Machine-learning estimates, not calculations

P21/m TiS3(001) on Fm-3m RbBr(100) was studied in surrogate r²SCAN+rVV10, where its work of separation equals 0.2 J/m².
Within surrogate r²SCAN+rVV10, fcc Ni(100) with a cubic TiC(100) overlayer is found to have a work of separation of 3.6 J/m².
Fd-3m PrMg2(100) on P4/nmm NaMgAs(101) was studied in surrogate r²SCAN+rVV10 (remark: this method failed a lab check: work of separation), where its work of separation equals 1.2 J/m².
orthorhombic YGe3(021) with a tetragonal CoPt(100) overlayer was studied in surrogate r²SCAN+rVV10, where its work of separation equals 3.5 J/m².
Within surrogate r²SCAN+rVV10, hexagonal Cd(0001) with a δ-NbN(100) overlayer is found to have a work of separation of 1 J/m².
trigonal MgO2H2(0001) with a rhombohedral AlF3(10-11) overlayer was studied in surrogate r²SCAN+rVV10, where its work of separation equals 0.3 J/m².
Within surrogate r²SCAN+rVV10, bcc Ta(111) with a hcp Er(0001) overlayer is found to have a work of separation of 3.5 J/m².
Within surrogate r²SCAN+rVV10, orthorhombic Ru2Si(001) with an orthorhombic Ag3Sn(100) overlayer is found to have a work of separation of 2.4 J/m².
perovskite GdScO3(001) with a rhombohedral LaCuO3(01-12) overlayer was studied in surrogate r²SCAN+rVV10 (remark: this method failed a lab check: work of separation), where its work of separation equals 2.8 J/m².
Pm-3m CoAl(111) on I4/mcm Ta2Si(112) was studied in surrogate r²SCAN+rVV10, where its work of separation equals 5 J/m².
Ce(001) on Li3PO4(010) (lithiophosphate structure) was studied in surrogate r²SCAN+rVV10 (remark: this method failed a lab check: a work of adhesion's change between two substrates), where its work of separation equals 0.7 J/m².
Within surrogate r²SCAN+rVV10, trigonal Te(10-10) with a cubic KBr(100) overlayer is found to have a work of separation of 0.2 J/m².